# Surrogate-model predictions for materials that may not exist (not first-principles results)

| crystal | space group | case | functional | result |
|---|---|---|---|---|
| ZnSiAs₂ (zinc silicon diarsenide) | I4̄2d, tetragonal | (001) surface, from the bulk band edges | ML-r²SCAN+rVV10 | ionization potential 5.4 eV |
| CaMgSi₂O₆ (calcium magnesium disilicate) | R3̄m, rhombohedral | Siᵢ migration, ion charge: 1, path: the easiest | ML-r²SCAN on a learned potential's paths | migration barrier 1.4 eV |